Machine-learning estimates, not calculations

ferroelectric orthorhombic hafnia, Mn at the Hf position adjacent to vanadium at an interstitial site
functional: estimated HSE06 hybrid DFT
pairing energy for Mn_Hf^{2-} + vanadium_i^{-} → (Mn_Hf–vanadium_i)^{3-} (isolated defects minus complex): 0.94 eV

monoclinic gallium(III) oxide, Ga_O-Ge_Ga pair
functional: surrogate HSE06 hybrid DFT
pairing energy for Ga_O^{5+} + Ge_Ga^{+} → (Ga_O–Ge_Ga)^{6+} (isolated defects minus complex): -1.48 eV

hexagonal gallium nitride, Mn_Ga-Mn_Ga pair
functional: ML-estimated HSE06 hybrid DFT
pairing energy for Mn_Ga^{0} + Mn_Ga^{0} → (Mn_Ga–Mn_Ga)^{0} (isolated defects minus complex): 0.56 eV

monoclinic zirconium dioxide, As_O-La_Zr pair
functional: ML-HSE06 hybrid DFT
pairing energy for As_O^{2+} + La_Zr^{-} → (As_O–La_Zr)^{+} (isolated defects minus complex): 0.91 eV

zinc-blende InP (F-43m), W on In's site next to interstitial Fe
functional: ML-predicted HSE06 hybrid DFT
pairing energy for W_In^{+} + Fe_i^{0} → (W_In–Fe_i)^{+} (isolated defects minus complex): 0.43 eV

diamond cubic silicon, Sc_Si-Na_i pair
functional: estimated HSE06 hybrid DFT
pairing energy for Sc_Si^{-} + Na_i^{+} → (Sc_Si–Na_i)^{0} (isolated defects minus complex): 0.71 eV

low quartz (silica), Hf_Si-Li_Si pair
functional: surrogate HSE06 hybrid DFT
pairing energy for Fermi level at the valence band maximum (isolated defects minus complex): 1.67 eV

bixbyite indium(III) oxide, Se_O-F_i pair
functional: estimated HSE06 hybrid DFT
pairing energy for neutral pair from neutral constituents (isolated defects minus complex): 0.67 eV

monoclinic IGZO (InGaZnO4) (P2/m, #10), Sr_In-Zr_Ga pair, an ordered alloy
functional: ML-estimated HSE06 hybrid DFT
pairing energy for Fermi level at the conduction band minimum (isolated defects minus complex): 0.38 eV

hexagonal La2O3 (P-3m1), Sc on La's site next to Sn on La's site
functional: surrogate HSE06 hybrid DFT
pairing energy for Sc_La^{+} + Sn_La^{+} → (Sc_La–Sn_La)^{2+} (isolated defects minus complex): 0.26 eV

4H-silicon carbide (P6_3mc, #186), Ga_Si-In_Si pair
functional: estimated HSE06 hybrid DFT
pairing energy for neutral pair from neutral constituents (isolated defects minus complex): 0.27 eV

cubic diamond (carbon), Be_C-Be_C pair
functional: ML-estimated HSE06 hybrid DFT
pairing energy for Be_C^{0} + Be_C^{+} → (Be_C–Be_C)^{+} (isolated defects minus complex): 4.34 eV